Properties predicted by machine learning

ML-HSE06 hybrid DFT run on Ba2Ag2US5 in C2/m finished: predicted Eg = 2.01 eV
ML-r2SCAN with HSE06's shift run on amorphous Si65Fe29Zr6 oxide (remark: a learned potential made the glass; this method failed a lab check) finished: predicted optical gap E_opt from Tauc extrapolation = 4.82 eV
ML-HSE06+SOC run on GaAs₀.₂₅Sb₀.₇₅/In₀.₉₃₇₅Ga₀.₀₆₂₅P interface (substrate: InP(001)) (remark: this method failed a lab check) finished: valence band lineup (GaAs₀.₂₅Sb₀.₇₅ measured from In₀.₉₃₇₅Ga₀.₀₆₂₅P) = 1.05 eV
ML-r2SCAN meta-GGA run on Fe₉La in I4/m finished: predicted Eg = 0.00 eV